According to ML-r²SCAN, hexagonal Ba3MgTiWO9 in P63mc has a phonon contribution to the Helmholtz free energy (T = 200 K) of 46.0 meV/atom.

According to ML-r2SCAN+rVV10, monoclinic Fr4LaY3Rh6S14 in Cm has a phonon contribution to the Helmholtz free energy (T = 200 K) of 8.9 meV/atom.

At the ML-r²SCAN level, tetragonal HfAg in P4/nmm shows a phonon contribution to the Helmholtz free energy (T = 200 K) of -10.9 meV/atom.

According to ML-r²SCAN, orthorhombic BaCuInS3 in Cmcm has a phonon contribution to the Helmholtz free energy (T = 200 K) of 2.2 meV/atom.

At the ML-r2SCAN+U level, monoclinic SrMg4Ni3F16 in Cc shows a phonon contribution to the Helmholtz free energy (T = 200 K) of 43.4 meV/atom.

According to ML-r²SCAN, monoclinic Nd2Mo3O12 in C2/c has a phonon contribution to the Helmholtz free energy (T = 200 K) of 56.6 meV/atom.

According to ML-r²SCAN, trigonal Ca3HfZr2O9 in P-3m1 has a phonon contribution to the Helmholtz free energy (T = 200 K) of 46.1 meV/atom.

According to ML-r²SCAN, rhombohedral AlMo4S8 in R3m has a phonon contribution to the Helmholtz free energy (T = 200 K) of 40.5 meV/atom.

At the ML-r²SCAN level, CaCo2Si2O8 in P-3c1 shows a phonon contribution to the Helmholtz free energy (T = 200 K) of 77.4 meV/atom.

According to ML-r2SCAN+U, monoclinic CuZnNi2F8 in C2/m has a phonon contribution to the Helmholtz free energy (T = 200 K) of 38.3 meV/atom.

At the ML-r2SCAN+rVV10 level, rhombohedral Cu3S4 in R-3m shows a phonon contribution to the Helmholtz free energy (T = 200 K) of 19.5 meV/atom.

According to ML-r2SCAN+U, monoclinic Sr2CeSbO6 in C2/m has a phonon contribution to the Helmholtz free energy (T = 200 K) of 39.4 meV/atom.

According to ML-r2SCAN+rVV10, CdNa4Te3 in P2/c has a phonon contribution to the Helmholtz free energy (T = 200 K) of -17.9 meV/atom.

At the ML-r2SCAN+rVV10 level, orthorhombic CH5FO4PY in P212121 shows a phonon contribution to the Helmholtz free energy (T = 200 K) of 163.4 meV/atom.

According to ML-r²SCAN, orthorhombic BaH2 (barium hydride) in Pnma has a phonon contribution to the Helmholtz free energy (T = 200 K) of 79.1 meV/atom.

At the ML-r2SCAN+rVV10 level, Sn6TeSe2S3 in P-1 shows a phonon contribution to the Helmholtz free energy (T = 200 K) of -14.2 meV/atom.

According to ML-r2SCAN+rVV10, orthorhombic CuSiO3 (copper metasilicate) in Pmma has a phonon contribution to the Helmholtz free energy (T = 200 K) of 78.5 meV/atom.

At the ML-r²SCAN level, trigonal RbKCeF6 in P-31c shows a phonon contribution to the Helmholtz free energy (T = 200 K) of 9.1 meV/atom.

According to ML-r²SCAN, tetragonal LiCd2CoS4 in I-42m has a phonon contribution to the Helmholtz free energy (T = 200 K) of 16.3 meV/atom.

According to ML-r2SCAN+rVV10, hexagonal BaV2C2 in P63/mmc has a phonon contribution to the Helmholtz free energy (T = 200 K) of 50.8 meV/atom.

According to ML-r²SCAN, monoclinic MgH3 in Cm has a phonon contribution to the Helmholtz free energy (T = 200 K) of 158.8 meV/atom.

At the ML-r²SCAN level, GaIr2 in Fd-3m shows a phonon contribution to the Helmholtz free energy (T = 200 K) of -1.4 meV/atom.

At the ML-r²SCAN level, orthorhombic Ba(OCF)I in Pnma shows a phonon contribution to the Helmholtz free energy (T = 200 K) of 34.0 meV/atom.

According to ML-r²SCAN, orthorhombic LaTlO3 in Pbcm has a phonon contribution to the Helmholtz free energy (T = 200 K) of 28.8 meV/atom.

At the ML-r²SCAN level, cubic Co3Zn in Fm-3m shows a phonon contribution to the Helmholtz free energy (T = 200 K) of 19.1 meV/atom.

At the ML-r2SCAN+rVV10 level, trigonal GeS (germanium monosulfide) in P3m1 shows a phonon contribution to the Helmholtz free energy (T = 200 K) of 9.4 meV/atom.

At the ML-r²SCAN level, CaSn(PO4)2 in C2/c shows a phonon contribution to the Helmholtz free energy (T = 200 K) of 82.2 meV/atom.

According to ML-r2SCAN+rVV10, hexagonal RbAs4O6Br in P6/mmm has a phonon contribution to the Helmholtz free energy (T = 200 K) of 37.2 meV/atom.

At the ML-r2SCAN+rVV10 level, CaBr2 in P4/n shows a phonon contribution to the Helmholtz free energy (T = 200 K) of -13.6 meV/atom.

At the ML-r²SCAN level, rhombohedral SrOsF6 in R-3 shows a phonon contribution to the Helmholtz free energy (T = 200 K) of 25.2 meV/atom.

At the ML-r2SCAN+U level, orthorhombic Be2SiO4 (beryllium silicate) in Pnnm shows a phonon contribution to the Helmholtz free energy (T = 200 K) of 107.2 meV/atom.

According to ML-r2SCAN+rVV10, monoclinic NbF (niobium monofluoride) in P21/m has a phonon contribution to the Helmholtz free energy (T = 200 K) of 32.8 meV/atom.